Crystal & Functional & Remark & Work of separation [J/m²] \\
\hline
Nb$_{3}$Se$_{4}$(10$\bar{1}$0) (P6$_{3}$/m) on a Ca$_{3}$WO$_{6}$(010) (P2$_{1}$/c) substrate & ML-r²SCAN+rVV10 & this method failed a lab check & 1.31 \\
AuSn(0001) (P6$_{3}$/mmc) on a CuInO$_{2}$(01$\bar{1}$2) (R$\bar{3}$m) substrate & ML-r²SCAN+rVV10 & this method failed a lab check & 1.05 \\
Au(110) (Fm$\bar{3}$m) on a Sr$_{2}$Nb$_{5}$O$_{9}$(001) (P4/mmm) substrate & ML-r²SCAN+rVV10 & this method failed a lab check & 1.69 \\
P63/mmc Ru(10-10) on Pm-3n Nb3Te(100), fit 3 & ML-r²SCAN+rVV10 & this method failed a lab check & 4.80 \\
Zn$_{3}$Mo$_{2}$O$_{9}$(001) (P2$_{1}$/m) on a Ti$_{4}$O$_{5}$(001) (I4/m) substrate & ML-r²SCAN+rVV10 & this method failed a lab check & 2.05 \\
Ir(111) (Fm$\bar{3}$m) on a Ga$_{2}$Te$_{5}$(100) (I4/m) substrate, fit 3 & ML-r²SCAN+rVV10 & this method failed a lab check & 2.05 \\
Zr(10$\bar{1}$0) (P6$_{3}$/mmc) on a ZrO$_{2}$(110) (Fm$\bar{3}$m) substrate & ML-r²SCAN+rVV10 & this method failed a lab check & 2.53 \\
AuZn(110) (Pm$\bar{3}$m) on a K$_{2}$HgO$_{2}$(110) (I4/mmm) substrate & ML-r²SCAN+rVV10 & this method failed a lab check & 0.81 \\
P-4m2 AlGaAs2(100) [zincblende (110)] on Pnma MoO3(100) & ML-r²SCAN+rVV10 & this method failed a lab check & 0.71 \\
ZrSi$_{2}$(010) (Cmcm) on a LaTaO$_{4}$(001) (P2$_{1}$/c) substrate, fit 2 & ML-r²SCAN+rVV10 & this method failed a lab check & 1.59 \\
LaZn(100) (Pm$\bar{3}$m) on a Ru(0001) (P6$_{3}$/mmc) substrate & ML-r²SCAN+rVV10 & this method failed a lab check & 3.74 \\
P-3m1 La2O3(0001) on R-3m RbLaO2(0001) & ML-r²SCAN+rVV10 & this method failed a lab check & 0.21 \\